B5SnN4 (001) (Pmma) / ML-r2SCAN meta-GGA / surface energy: 0.0 J/m2
CuNi2TiO3(AsO4) (Cc), (010) facet / ML-r2SCAN+U / VBM depth below vacuum: 5.3 eV
Cu5InO4 (P2/c) / ML-HSE06 hybrid DFT / predicted band gap: 1.4 eV
Ba4Gd2Ta8O27 (R-3) / ML-r2SCAN and r2SCAN+rVV10 / static relative permittivity: 23
bilayer AlGeSe3 / ML-r2SCAN+rVV10 (remark: this method failed a lab check) / work of separation W_sep: 0.25 J/m2
Hg in Al at 850 K / ML-r2SCAN meta-GGA / Gibbs free energy of grain boundary segregation: -0.4 eV
Zr2Pt2AlBi (I-42d), temperature: 300 / ML-r2SCAN meta-GGA / direction-averaged phonon thermal conductivity of the isotopically pure crystal at room temperature from the Boltzmann transport equation with r2SCAN: 10 W/mK
SrZr0.25Ti0.75O3/NaNb0.75Sb0.25O3 heterojunction (substrate: Ba0.5Sr0.5TiO3(001)) / an ML model of a dielectric-dependent hybrid + SOC (remark: this method failed a lab check) / VBO (first layer relative to the second layer): 0.2 eV